Rough figures, taken from calculations and perturbed at random

compound & space group & case & method & association energy for (Va_O-Va_O)[4+] from Va_O[2+] + Va_O[2+] (energy cost of separating the pair) [eV] \\
\hline
alpha-Al2O3 & R-3c, #167 & vacancy–vacancy complex (Va_O–Va_O) & approximate HSE06 & -0.93 \\